Estimated by a model fitted to DFT

When a defect pair of a lithium substitutional on hafnium and a scandium substitutional on hafnium in monoclinic hafnia (P2_1/c, monoclinic) is calculated with estimated HSE06 (remark: shallow levels aren't counted), the transition level ε(-4/-2) measured from the VBM is 2.08 eV.
We ran surrogate r²SCAN on P migration by the interstitial mechanism in Al2O3 (C2/m) (θ-phase, charge +1) and found that its migration barrier is 0.64 eV.
When a defect pair of a carbon-on-silicon antisite defect and a vanadium substitutional on carbon in 4H-silicon carbide (P6_3mc, hexagonal) is calculated with ML-estimated HSE06 (remark: shallow levels aren't counted), the transition level ε(0/+1) measured down from the CBM is 1.54 eV.
We ran estimated HSE06 on a defect pair of a beryllium substitutional on aluminum and a molybdenum substitutional on aluminum in aluminum nitride (AlN) and found that its complex binding energy ((Be_Al-Mo_Al) (q = -2) formed from Be_Al (q = -1) + Mo_Al (q = -1), positive means attraction) is -0.32 eV.
We ran estimated HSE06 on a defect pair of a nitrogen substitutional and the lithium interstitial in silicon (Si) and found that its complex binding energy (neutral pair from neutral constituents, positive means attraction) is 1.45 eV.
When a defect pair of an arsenic substitutional on gallium and a phosphorus substitutional on nitrogen in gallium nitride (GaN) is calculated with estimated HSE06, the complex binding energy ((As_Ga-P_N) (q = 0) formed from As_Ga (q = 0) + P_N (q = 0), positive means attraction) is 0.76 eV.